tetragonal AlCoSn$_4$ [P4/mcc, #124] by ML-DFT (r2SCAN) -> bulk modulus B 72 GPa
orthorhombic Li$_2$Cs$_2$GeO$_4$ [Ibam, #72] by ML-DFT (r2SCAN) -> bulk modulus B 46.6 GPa